Mn7In3As4O22 (Pm)
functional: ML-HSE
optical dielectric constant: 3.57